ML-r2SCAN+rVV10 predicts that the ZrNCl monolayer/NiSi2(110) interface has a unrelaxed work of separation of 0.28 J/m². ML-r2SCAN+rVV10 with HSE06 band edges gives P63mc CdS(10-10) on I-42d CuInS2(101) a valence offset (film less substrate) of -0.91 eV. ML-DFT (r2SCAN) predicts that amorphous SiO2/HfO2 with an oxide layer of 50% Ga and 50% In (remark: a learned potential made the glass; this method failed a lab check; the HfO2 is largely crystalline) has a threshold shift of -0.037 V. ML-DFT (r2SCAN) predicts that amorphous Si70Y30 oxynitride with 29% N (remark: a learned potential made the glass) has a predicted gap with tail states of 3.67 eV. ML-r2SCAN+rVV10 with HSE06 band edges gives W(110)/SnO2(101) (rutile structure) an electron barrier of -0.28 eV. ML-DFT (r2SCAN) predicts that O7Te3Tl2 (space group P-1, No. 2) has a hole mass of 3.06 m_e. ML-DFT (r2SCAN) predicts that As2MnSr (space group P4/nmm, No. 129) has a plasma frequency of 3.78 eV. ML-r2SCAN+rVV10 predicts that a-Si46C48H6 (at.%, 2.305 g/cm3) (remark: a learned potential made the glass) has a Young's modulus of 187 GPa. ML-DFT (r2SCAN) gives Br6O18PtRb2 (space group P-1, No. 2) a predicted band gap of 2.53 eV. ML-r2SCAN+rVV10 gives Ca(111)/Ti-terminated Ti2AlN(0001) (211 MAX structure) (remark: this method failed a lab check) a work of separation of 2.27 J/m². ML-r2SCAN with hybrid band edges gives a Zn0.8Si0.2O1.2/WS2 monolayer gate stack (remark: a learned potential made the glass; this method failed a lab check) an electron barrier of 0.66 eV. ML-DFT (r2SCAN) predicts that SiO2 with a PtRe overlayer (remark: a learned potential made the glass) has a unrelaxed work of separation of 0.54 J/m². ML-r2SCAN+rVV10 with HSE06 band edges gives P4/nmm LaOF(001) on R-3m NaTlO2(10-11) a valence offset (film less substrate) of 0.18 eV. ML-r2SCAN+rVV10 gives Mo(110)/InTaO4(010) (wolframite structure) (remark: this method failed a lab check) a work of separation of 2.22 J/m². ML-DFT (r2SCAN) gives Co2PtTe4 (space group Fd-3m) a plasma frequency of 2.74 eV. ML-DFT (r2SCAN) predicts that CoGa2Hf6 (space group P-62m, No. 189) has a formation energy of -0.38 eV/atom. ML-r2SCAN+U gives Cs2CoF4 (space group I4/mmm) (at 300 K) an isotopically pure lattice thermal conductivity of 2.04 W/(m K). ML-r2SCAN+rVV10 predicts that GaGe2Si3Te10 (space group Cmc21, No. 36) has a predicted band gap of 0.00 eV. an ML model of the study of a defect (r2SCAN, against HSE06's band edges) predicts that the sulfur interstitial (S_i) in O6Sc3Y (space group P21/m, No. 11) (remark: further charges may be stable) has a defect's formation energy in mid-gap, under the growth that favours it of 5.08 eV. ML-DFT (r2SCAN) gives AuCd8Pd2 (space group Immm, No. 71) a plasma frequency of 6.46 eV. ML-r2SCAN with HSE06's shift gives a-(Ta2O5)0.67(La2O3)0.27(Y2O3)0.06 (remark: a learned potential made the glass; this method failed a lab check) a predicted Tauc gap of 4.89 eV. ML-DFT (r2SCAN) gives BaNd2FeO5 (space group P4/mbm) a hole mass of 14.3 m_e. ML-r2SCAN+rVV10 gives Y3AlGa2Cl18 (space group I212121) a shear modulus of 7.1 GPa. ML-HSE06 + SOC gives the interface of Ga0.875In0.125N with AlN, coherently strained to (0001)-oriented Al0.25Ga0.75N (remark: this method failed a lab check) a hole barrier from the first layer into the second of 0.79 eV. ML-r2SCAN+rVV10 with HSE06 band edges predicts that Ba(110)/YF3(111) (β-YF3 structure) has an electron barrier of 2.20 eV. ML-r2SCAN+rVV10 predicts that amorphous Ge8S43Te49 (remark: a learned potential made the glass) has a Young's modulus of 17.0 GPa. ML-r2SCAN with HSE06 band edges predicts that Ti on Al's site in Al4SiO8 (space group C2/m) (remark: further charges may be stable) has a transition level above valence band (0/-1) of 5.99 eV. ML-r2SCAN+rVV10 predicts that anti-Ruddlesden–Popper Ca4Bi2O(001) covered by tetragonal TiAl3(101) (remark: this method failed a lab check) has a work of separation of 1.23 J/m². ML-r2SCAN+rVV10 gives Bi3Ge2O18P3Pd (space group P312, No. 149) a shear modulus of 64 GPa. ML-DFT (r2SCAN) predicts that ReO3 on BeTe(110) has an interface energy of -2.69 J/m². ML-r2SCAN+rVV10 gives Al2CoSe4 (space group Pna21, No. 33) a mean lattice thermal conductivity with one isotope of each element at 300 K by the Boltzmann equation in r2SCAN of 6.9 W/(m K). ML-DFT (r2SCAN) predicts that amorphous In79W12Ge9 oxide (remark: a learned potential made the glass) has a static dielectric constant of 16.2.